Surrogate-model predictions for known or invented materials (not first-principles results)

We ran ML-r²SCAN on a learned potential's paths on aluminum diffusing interstitially in AlIn3P4 in P6/m (ion charge: 3, path: the easiest) and found that its diffusion energy barrier is 1.41 eV.

We ran ML-HSE06 on LiMo2O8Y in I-4 and found that its estimated energy gap is 4.59 eV.

We ran an ML model of a dielectric-dependent hybrid+SOC on the β-Al0.75In0.5Ga0.75O3/β-Ga2O3 heterojunction (substrate: β-In0.25Ga1.75O3(010)) (remark: this method failed a lab check) and found that its valence band offset ΔEv (positive if lower in β-Ga2O3) is 0.00 eV.

We ran an ML model of a learned potential on a-Ta0.91Mg0.09O1.84N0.35 and found that its density is 6.09 g/cm^3.

We ran ML-r²SCAN+rVV10 on a-(SiO2)0.723(CaO)0.23(B2O3)0.047 (remark: a learned potential made the glass) and found that its density is 2.46 g/cm^3.

When FeAs2(101) with a hexagonal MoS2(0001) overlayer, fit 2 is calculated with ML-r²SCAN+rVV10 with HSE06 band edges, the valence band offset ΔEv (positive if lower in FeAs2) is -0.20 eV.

When amorphous Hf82Nb18 oxide is calculated with ML-r²SCAN+rVV10 (remark: a learned potential made the glass), the Young's modulus E is 138 GPa.

We ran ML-r²SCAN+rVV10 with HSE06 band edges on OsAs2(001) with a monoclinic BiVO4(11-1) overlayer and found that its valence band offset ΔEv (positive if lower in OsAs2) is -2.07 eV.